Predictions of a model fitted to DFT for known or invented materials

1. PdSn4 deposited on BP(001): ML-r2SCAN with HSE06 band edges (remark: this method failed a lab check) n-type Schottky barrier height 1.13 eV